Estimated by a model fitted to DFT

| compound | method | remark | work of separation [J/m2] |
|---|---|---|---|
| P2$_{1}$/m Ir$_{4}$Si$_{5}$(10$\bar{1}$)/P4$_{2}$/mnm Ti$_{2}$N(110) interface | estimated r²SCAN+rVV10 | - | 4.52 |
| P31c Ge$_{3}$N$_{4}$(10$\bar{1}$0)/Fm$\bar{3}$m SrF$_{2}$(110) interface | estimated r²SCAN+rVV10 | - | 1.24 |
| I4$_{1}$md NbP(001)/I4/m Nb$_{21}$S$_{8}$(100) interface | estimated r²SCAN+rVV10 | - | 4.18 |
| R-3m Sr2NBr(0001) on P21/c Ag2SiS3(10-1) | estimated r²SCAN+rVV10 | - | 0.42 |
| Pm$\bar{3}$m SmRh(100)/Fm$\bar{3}$m CeO$_{2}$(111) interface | estimated r²SCAN+rVV10 | this method failed a lab check: work of separation | 2.52 |
| I-42d AgGaSe2(103) on Pnnm RuAs2(010) | estimated r²SCAN+rVV10 | - | 0.95 |
| Pm$\bar{3}$m VIr$_{3}$(111)/P6$_{3}$/mmc MoS$_{2}$(0001) interface | estimated r²SCAN+rVV10 | this method failed a lab check: work of separation | 1.69 |
| P4/nmm ZrSiS(001) on I41md NbAs(001) | estimated r²SCAN+rVV10 | - | 3.46 |